We used a machine-learned model to estimate what the named method would give for every value below; these are not calculations or measurements. Some random noise has been added.

If you need the sequential binding energy (energy with which the preformed neutral cluster holds one further neutral interstitial) for one Ti atom in an interstitial position added to a vacancy with four Si on neighbouring lattice sites in Ge, ML-predicted HSE06 gives 3.3 eV.
Our ML-predicted HSE06 estimate of the binding energy for the nearest-neighbour pair of a single Al interstitial and the Co interstitial in BN (P63/mmc) (remark: all defects neutral) is 3.42 eV.
Evaluating the defect-defect binding energy for GaN containing Sc occupying one Ga site and a single Cl atom replacing N as nearest neighbours (remark: all defects neutral) with ML-predicted HSE06 gives 1.1 eV.
For reference, the ML-predicted HSE06 binding energy (separated minus paired, all defects neutral) for the nearest-neighbour pair of an extra Hf atom between lattice sites and the In-on-Ga substitution in β-Ga2O3 is 0.40 eV.
Note on a vacancy with two As on neighbouring lattice sites in silicon with a single Na interstitial attached: trap binding energy (last interstitial only, all species neutral, positive if trapped) with ML-predicted HSE06 is 2.0 eV.
With ML-predicted r2SCAN, the interfacial segregation energy for the Au_i defect at the plane of contact between TaB2 and Si(111) (remark: an idealized interface) is about -2.09 eV.
